These calculated values have been blurred a little, so none is exact

* GaAs in F-43m, Cu migration by the interstitial mechanism, zinc-blende, charge +1: approximate r2SCAN E_mig for 3D diffusion 0.04 eV
* fluorite-type NiSi₂ in Fm-3m, Pd–vacancy pair moving on the Ni sublattice: approximate r2SCAN (remark: In r2SCAN the search met a form with two or more host atoms on other elements' sites, 2.0 eV under the path's top) E_mig for 3D diffusion 3.11 eV
* beta-CSi, N-for-C substitution paired with a B-for-C substitution (N_C–B_C): approximate HSE06 binding energy of the complex ((B_C–N_C)× from B_C′ + N_C•, energy released on pairing) 0.57 eV
* Si in Fd-3m, Zr migration by the interstitial mechanism, diamond-cubic, charge 0, unpaired electrons: 2: approximate r2SCAN (remark: At the lowest form or the saddle a carrier is only weakly bound, and spreads over much of the supercell) E_mig for 3D diffusion 2.77 eV
* zircon-type HfO₄Si, Ti-for-Hf substitution paired with Si on the Hf site (Ti_Hf–Si_Hf): approximate HSE06 (−2/−3) triple acceptor level above the valence band 5.67 eV
* rutile GeO2 in P42/mnm, As on Ge's site next to F on O's site: approximate HSE06 binding energy of the complex ((As_Ge–F_O)× from As_Ge′ + F_O•, energy released on pairing) 1.18 eV
* ordered Hf₀.₅Zr₀.₅O₂ in Pc, H interstitial defect paired with a Si-for-Hf substitution (Hᵢ–Si_Hf), long-range-ordered alloy: approximate HSE06 binding energy of the complex ((Si_Hf–Hᵢ)• from Si_Hf× + Hᵢ•, energy released on pairing) 0.62 eV
* alpha-Al₂O₃ in R-3c, Ga-for-Al substitution paired with a C-for-Al substitution (Ga_Al–C_Al): approximate HSE06 (remark: C_Al–Ga_Al(-5) can rearrange into a lower defect; C_Al–Ga_Al(-5) has rearranged away from the named sites; the host may rearrange around C_Al–Ga_Al(-5); some electrons of C_Al–Ga_Al(-5) may be the host's own; C_Al–Ga_Al(-5) may not be converged; the host may rearrange around C_Al(-3); some electrons of Ga_Al(-2) may be the host's own) binding energy of the complex ((C_Al–Ga_Al)′′′′′ from C_Al′′′ + Ga_Al′′, energy released on pairing) 1.85 eV
* orthorhombic F₃Y in Pnma, Ga interstitial migration, q = +1: approximate r2SCAN ΔEm ([0 1 0] direction) 0.77 eV
* wurtzite GaN, As-for-N substitution paired with an Al-for-Ga substitution (As_N–Al_Ga): approximate HSE06 binding energy of the complex (neutral pair from neutral constituents, energy released on pairing) 0.05 eV
* HfO2 in Pca21, Mg on Hf's site next to interstitial H: approximate HSE06 (remark: the host may rearrange around Mg_Hf–H_i(+1); the host may rearrange around Mg_Hf(0)) binding energy of the complex ((Mg_Hf–Hᵢ)• from Mg_Hf× + Hᵢ•, energy released on pairing) 0.66 eV
* zircon-type O₄SiZr in I4₁/amd, C–vacancy pair moving on the O sublattice, q = 0: approximate HSE06 (remark: In r2SCAN a form with the empty site further from the guest, or the host further rearranged, lies up to 0.8 eV below the lowest compact form) ΔEm ([1 0 0] direction) 2.64 eV
* wurtzite AlN, Al monovacancy paired with a Zn-for-Al substitution (V_Al–Zn_Al): approximate HSE06 (remark: Zn_Al–v_Al can rearrange into a lower defect) (0/−1) acceptor level above the valence band 1.6 eV
* beta-Ga₂O₃ in C2/m, Zn-for-Ga substitution paired with an In-for-Ga substitution (Zn_Ga–In_Ga): approximate HSE06 binding energy of the complex (neutral pair from neutral constituents, energy released on pairing) 0.35 eV
* β-N₄Si₃ in P6₃/m, Cr interstitial migration, q = +2, unpaired electrons: 4: approximate r2SCAN ΔEm ([0 0 1] direction) 0.44 eV
* BAs in F-43m, Pt migration by the interstitial mechanism, zinc-blende, charge 0: approximate r2SCAN E_mig for 3D diffusion 0.9 eV
* zinc-blende GaP in F-43m, Ag interstitial migration, q = +1: approximate HSE06 E_mig for 3D diffusion 0.38 eV
* LiTaO3 in R3c, Br migration by the interstitial mechanism, rhombohedral, charge -1: approximate HSE06 (remark: In r2SCAN another form that isn't compact lies up to 0.5 eV below the one that the barrier counts from; The lowest form's or the saddle's largest moves, in the smaller cell and then in HSE06, add up to over 0.8 Å, so HSE06's value is less sure) E_mig for 3D diffusion 1.38 eV
* hexagonal La₂O₃ in P-3m1, S–vacancy pair moving on the O sublattice, q = 0: approximate r2SCAN (remark: At the highest saddle the closed shell isn't the lowest electronic state; In r2SCAN a state with 2 unpaired electrons is lower at the lowest form or the saddle, and no path was calculated in it) (0 0 1) in-plane migration barrier 3.16 eV
* bulk 2H-S₂W in P6₃/mmc, Cl interstitial migration, q = +1: approximate r2SCAN (0 0 1) in-plane migration barrier 0.3 eV
* cubic diamond (C), C self-interstitial paired with a substitutional Sn dopant (Cᵢ–Sn_C): approximate HSE06 (remark: Sn_C–C_i(+1) may not be converged) binding energy of the complex ((Sn_C–Cᵢ)• from Sn_C× + Cᵢ•, energy released on pairing) 2.03 eV
* bixbyite In₂O₃ in Ia-3, N interstitial migration, q = +3: approximate HSE06 E_mig for 3D diffusion 1.1 eV
* diamond-cubic Ge in Fd-3m, F interstitial defect paired with a substitutional Si dopant (Fᵢ–Si_Ge): approximate HSE06 binding energy of the complex (Fermi level in the middle of the gap, energy released on pairing) 0.17 eV
* alpha-quartz O₂Si in P3₂21, O self-interstitial paired with a Hf-for-Si substitution (Oᵢ–Hf_Si): approximate HSE06 (remark: Hf_Si–O_i(+1) is lower with its parts further apart) (+2/+1) double donor level above the valence band 1.11 eV